ML estimates

With ML-r²SCAN, we obtain for LiMgInMo3O12 [P-1, no. 2] a high-frequency dielectric constant of 3.44. With ML-r²SCAN, we obtain for Pd3AuSn2 [Cm, no. 8] an intraband plasma frequency of 5.27 eV. Calculations on Pt (001) on top of Co2Si-type Ni2Si (101) with ML-r2SCAN+rVV10 (remark: this method failed a lab check) yield a separation work of 4.37 J m-2. Calculations on the Al0.5Ga0.5As/In0.1875Ga0.8125As heterojunction, strained to Ge (110) with ML-HSE06 + SOC (remark: this method failed a lab check) yield a valence band discontinuity ΔEv (positive if higher in the first layer) of -0.39 eV. With ML-HSE06 + SOC, we obtain for the GaAs0.875P0.125/Si0.625Ge0.375 heterojunction, strained to Ge (001) (remark: this method failed a lab check) a valence band discontinuity ΔEv (positive if higher in the first layer) of -0.16 eV. With ML-r²SCAN, we obtain for the (150) surface of YMo2N3 [Cmcm, no. 63] a surface energy γ of 1.61 J m-2. With ML-r2SCAN+rVV10, we obtain for amorphous Ta78Ba22 oxide (remark: a learned potential made the glass) an E-modulus of 73 GPa. With ML-r2SCAN+rVV10, we obtain for a stack of two Sn3CoSe8 monolayers (remark: this method failed a lab check) a work of adhesion (Wad) of 0.315 J m-2. With ML-r2SCAN+U, we obtain for the (0001) surface of CaPdF6 [R-3, no. 148] (from the bulk band edges) an ionization potential of 10.18 eV. With ML-r²SCAN, we obtain for amorphous Ge12S52Te36 (remark: a learned potential made the glass) an ε(0) of 14.7. Calculations on LiSc4Ge4 [Pnma, no. 62] with ML-r²SCAN yield an estimated electronic band gap of 0.00 eV. With ML-HSE, we obtain for Cr(Mo2O5)(HMoO3) [Pnma, no. 62] an estimated electronic band gap of 1.94 eV. With ML-r2SCAN+rVV10, we obtain for Hg4Te3S [Pmm2, no. 25] (remark: without LO-TO splitting) a highest Γ-point phonon frequency of 234 1/cm. With ML-r2SCAN+rVV10, we obtain for amorphous B2O3-SiO2-Ta2O5 (molar ratio 33.6:60.1:6.3) (remark: a learned potential made the glass) an E-modulus of 42.5 GPa. Calculations on the Pd(B) alloy at 800 K with ML-r²SCAN yield a ΔG_seg at grain boundaries of -0.30 eV. Calculations on amorphous Si0.89Ca0.11O0.55N0.89 with ML-r2SCAN+rVV10 (remark: a learned potential made the glass) yield an E-modulus of 166 GPa. Calculations on AuScTe2 [R3, no. 146] with ML-r2SCAN+rVV10 yield a formation energy from the elements of -0.84 eV/atom. With ML-r2SCAN+rVV10, we obtain for the (111) surface of SrTe [Fm-3m] a surface energy γ of 0.92 J m-2. With ML-r2SCAN with hybrid band edges, we obtain for a-Nb0.6P0.4O2.5 on top of 4H-SiC (remark: a learned potential made the glass; this method failed a lab check) a conduction band discontinuity ΔEc (positive if higher in the insulator) of 0.63 eV. With ML-r2SCAN+rVV10, we obtain for monolayer WSi2N4 on Td-MoTe2 a rigid work of separation of 0.27 J m-2. With ML-r²SCAN, we obtain for the (001) surface of Y4Te2Se3 [C2/m, no. 12] a work function Φ of 3.82 eV. With ML-r²SCAN, we obtain for TlGaO3 [P63cm, no. 185] a direction-averaged phonon thermal conductivity of the isotopically pure crystal at 300 K from the Boltzmann transport equation with r2SCAN of 5.7 W m-1 K-1. Calculations on VMoMn4 [F-43m, no. 216] with ML-r²SCAN yield an intraband plasma frequency of 1.89 eV. Calculations on V_Zr migration in Lu2ZrO5 [Pnma, no. 62] (ion charge: 1, path: the easiest) with ML-r2SCAN on a learned potential's paths yield a diffusion barrier of 2.74 eV. With ML-HSE, we obtain for Cu3Be2O5 [Pmmm] an estimated electronic band gap of 2.75 eV. Calculations on the (312) surface of LaTh2Fe3Ru7C [P4/mmm, no. 123] with ML-r²SCAN yield a work function Φ of 3.44 eV. With ML-DD-RSH-CAM, we obtain for a Li monovacancy (V_Li) in Li2Al2Te3Se [C2, no. 5] (remark: further charges may be stable) an E(0/-1) - E_VBM of 0.67 eV. With ML-r2SCAN and r2SCAN+rVV10, we obtain for Al4Zn14Se11O9 [P-43m, no. 215] a static dielectric constant ε0 of 9.3. Calculations on monolayer SnS on Ca2N with ML-r2SCAN+rVV10 yield a rigid work of separation of 2.32 J m-2. Calculations on Mg on Y's site in SrY2O4 [Pnma] with ML-DD-RSH-CAM (remark: further charges may be stable) yield an E(+1/0) - E_VBM of 1.45 eV. With ML-r²SCAN, we obtain for the CdSe (10-10)–Ti2In5 interface an areal energy density of the interface of 0.39 J m-2. Calculations on the (131) surface of SrTm2O4 [Cmcm, no. 63] with ML-r²SCAN yield a surface energy γ of 1.20 J m-2.